{"compound": "CaIn2O4", "space_group": "Fd-3m", "system": "Sn on In's site", "method": "ML-HSE06", "remark": "further charges may be stable", "(0/+) defect level above the top of the valence band [eV]": 3.6}
{"compound": "amorphous Ge0.7Al0.3O1.85 on InGaP2", "method": "ML-r²SCAN with hybrid band edges", "remark": "a learned potential made the glass; this method failed a lab check", "CBM of Ge0.7Al0.3O1.85 relative to InGaP2 [eV]": 1.3}
{"compound": "Y5Zn2Se5", "space_group": "C2/m", "system": "(001) surface", "method": "ML-r²SCAN+rVV10", "surface energy per unit area [J m⁻²]": 0.9}
{"compound": "CuYS2", "space_group": "Pnma", "method": "ML-r²SCAN", "high-frequency dielectric constant ε∞ (r2SCAN)": 7.1}